Machine-learning estimates for known or invented materials (not calculations).

Within ML-DFT-r2SCAN, NbMn3Pd12 (space group P4/mmm) is found to have a predicted Eg of 0.00 eV. PdSe₂ monolayer/Ni(111) was studied in ML-r2SCAN+rVV10, where its ideal work of separation (unrelaxed) equals 2.60 J/m^2.